| compound | space group | method | bulk modulus [GPa] |
|---|---|---|---|
| SrB$_2$Te$_4$ | #41 | ML-r²SCAN | 25.3 |
| CsRbAg$_2$ZrS$_3$ | #11 | ML-r²SCAN+rVV10 | 27.2 |
| Zn$_{15}$CoW$_8$O$_{32}$ | #1 | ML-r²SCAN+U | 95 |
| Al2Tl4GaMoF12 | Pnnm | ML-r²SCAN+rVV10 | 50.7 |
| Rb3Hg2Se4 | Imma | ML-r²SCAN | 16.8 |
| ZrBe$_2$Ge$_3$N$_5$ | #130 | ML-r²SCAN | 157 |
| Y$_2$MnRu$_2$ | #71 | ML-r²SCAN | 109 |
| Sr$_3$ScTiC$_2$N | #123 | ML-r²SCAN | 61 |
| AlMo$_3$N$_5$ | #29 | ML-r²SCAN | 283 |
| Mn10Nb3Mo3P6O42 | P3 | ML-r²SCAN+U | 87 |
| Ba$_6$Se$_3$Te$_2$S$_{18}$ | #166 | ML-r²SCAN | 30.5 |
| strontium scandate | #59 | ML-r²SCAN+U | 133 |